Estimates from a network trained on simulations for materials that may not exist (not calculations):

Zr2Al3 (Cmcm, #63) | ML-DFT-r2SCAN | average linear thermal expansion coefficient at 300 K: 8.7 ×10⁻⁶ K⁻¹
Na19Sm13Ti8O40 (P1, #1) | ML-r²SCAN+rVV10, quasi-harmonic to first order | direction-averaged linear expansion coefficient α_L(300 K) computed with the r2SCAN functional: 10.9 ×10⁻⁶ K⁻¹
Hf3Cr3GaSb (Ia-3, #206) | ML-r²SCAN, quasi-harmonic to first order | direction-averaged linear expansion coefficient α_L(300 K) computed with the r2SCAN functional: 10.8 ×10⁻⁶ K⁻¹
Sr2Ga3AgF14 (Pna2_1, #33) | ML-DFT-r2SCAN | average linear thermal expansion coefficient at 300 K: 19.2 ×10⁻⁶ K⁻¹
TiNb2B6 (Pmmn, #59) | ML-r²SCAN, quasi-harmonic to first order | direction-averaged linear expansion coefficient α_L(300 K) computed with the r2SCAN functional: 5.5 ×10⁻⁶ K⁻¹
ordered YTa0.5Nb0.5O4 (C2/c, #15) | ML-r²SCAN, quasi-harmonic to first order | direction-averaged linear expansion coefficient α_L(300 K) computed with the r2SCAN functional: 8.8 ×10⁻⁶ K⁻¹
Sc5As2 (Pm-3, #200) | ML-r²SCAN, quasi-harmonic to first order | direction-averaged linear expansion coefficient α_L(300 K) computed with the r2SCAN functional: 12.0 ×10⁻⁶ K⁻¹
Ag3AlP2 (Cmce, #64) | ML-r²SCAN+rVV10, quasi-harmonic to first order | direction-averaged linear expansion coefficient α_L(300 K) computed with the r2SCAN functional: 14.0 ×10⁻⁶ K⁻¹
ordered Hf0.25Ti0.75N (R-3m, #166) | ML-r²SCAN, quasi-harmonic to first order | direction-averaged linear expansion coefficient α_L(300 K) computed with the r2SCAN functional: 7.5 ×10⁻⁶ K⁻¹
Ru3Pt2Tl4 (P-3m1, #164) | ML-r²SCAN, quasi-harmonic to first order | direction-averaged linear expansion coefficient α_L(300 K) computed with the r2SCAN functional: 17.9 ×10⁻⁶ K⁻¹
SrSn2Se3 (P2_1/c, #14) | ML-r²SCAN, quasi-harmonic to first order | direction-averaged linear expansion coefficient α_L(300 K) computed with the r2SCAN functional: 16.6 ×10⁻⁶ K⁻¹
Ga2S3 (R-3c, #167) | ML-DFT-r2SCAN | average linear thermal expansion coefficient at 300 K: 12.1 ×10⁻⁶ K⁻¹
Zn4Te2SeS (Pm) | ML-r²SCAN+rVV10 | average linear thermal expansion coefficient at 300 K: 8.1 ×10⁻⁶ K⁻¹
Ca8MgIr9Ru3Au3 (P1) | ML-r²SCAN, quasi-harmonic to first order | direction-averaged linear expansion coefficient α_L(300 K) computed with the r2SCAN functional: 9.3 ×10⁻⁶ K⁻¹
Zn4CdGa2S8 (F-43m) | ML-r²SCAN, quasi-harmonic to first order | direction-averaged linear expansion coefficient α_L(300 K) computed with the r2SCAN functional: 7.3 ×10⁻⁶ K⁻¹
BiP (R3m) | ML-r²SCAN+rVV10, quasi-harmonic to first order | direction-averaged linear expansion coefficient α_L(300 K) computed with the r2SCAN functional: 10.2 ×10⁻⁶ K⁻¹